Estimated by a model fitted to DFT

Na on the C sublattice in the first coordination shell of a single Ga atom replacing Si in 4H-SiC was studied in ML-estimated HSE06 (remark: shallow levels aren't counted), where its transition level above valence band (+1/0) equals 1.31 eV. Within estimated HSE06, the Lu_Al-Cr_i complex in θ-Al2O3 (C2/m) (remark: shallow levels aren't counted) is found to have a transition level for +2/+1 relative to the VBM of 2.59 eV. Substitutional Ba on the Si site in the first coordination shell of the Li_i defect in zircon, ZrSiO4 was studied in ML-estimated HSE06 (remark: shallow levels aren't counted), where its energy of the +3/+2 transition above the valence band top equals 0.14 eV. Substitutional Nb on the Zr sublattice beside an In atom occupying a Zr site in monoclinic ZrO2 was studied in estimated HSE06 (remark: shallow levels aren't counted), where its thermodynamic charge transition level (0/-1) from the valence band equals 4.02 eV. O substituting for N paired with an extra, interstitial Cr atom in wurtzite AlN (P63mc) was studied in surrogate HSE06 (remark: shallow levels aren't counted), where its E(+2/+1) − E_VBM equals 2.84 eV. Within ML-HSE06, O at an interstitial site and F substituting for O side by side in α-quartz SiO2 (remark: shallow levels aren't counted) is found to have a (0/-1) level measured from the valence band maximum of 2.4 eV. A complex of an Al_Hf substitution and an O_i interstitial in monoclinic HfO2 was studied in ML-HSE06 (remark: shallow levels aren't counted), where its thermodynamic charge transition level (+1/0) from the valence band equals 1.38 eV. P on Ti's site next to interstitial C in tetragonal SrTiO3 (I4/mcm) was studied in ML-predicted HSE06 (remark: shallow levels aren't counted), where its E(+5/+3) − E_VBM equals 1.97 eV.